crystal; symmetry; theory; optical dielectric constant
Tl2CsGeF5; P4/mbm; ML-hybrid DFT (HSE06); 3.22
tellurium(VI) oxide; Cmcm; ML-DFT (r2SCAN); 3.99
CuU3O6; Cmmm; ML-HSE06, on the structure from r2SCAN+U; 5.97
Na2Ra2UO2S4; P-1; ML-hybrid DFT (HSE06); 4.32
monopotassium phosphate; Cmme; ML-DFT (r2SCAN); 2.24
GaSr2I7; C2/m; ML-hybrid DFT (HSE06); 3.61
Sr2MgBr6; Immm; ML-DFT (r2SCAN); 3.21
PbSr2TeSe2; I4/mmm; ML-hybrid DFT (HSE06); 8.4
C7H11LaN10O6; I212121; ML-hybrid DFT (HSE06); 2.70
Sn4PoRuSe12; Pm; ML-r2SCAN+rVV10 and PBEsol+U; 14.2
SnCaO2; P-421m; ML-hybrid DFT (HSE06); 5.17
MnHgH6; R-3; ML-hybrid DFT (HSE06); 5.08
Bi3CuNa6Cl17; C2/m; ML-hybrid DFT (HSE06); 3.13
Y3Zn2GaWO11; P63/mmc; ML-DFT (r2SCAN); 4.35
Mg4Na10Si4O17; P-43m; ML-DFT (r2SCAN); 2.34
ScSiO3F; P-62c; ML-DFT (r2SCAN); 2.98